These calculated values have been blurred a little, so none is exact

At the approximate r2SCAN level, P hopping via vacancies in GaAs (space group F-43m) (zinc-blende, on As's site, paired with a vacancy of As, charge -1) shows a diffusion barrier (in all three dimensions) of 2.21 eV.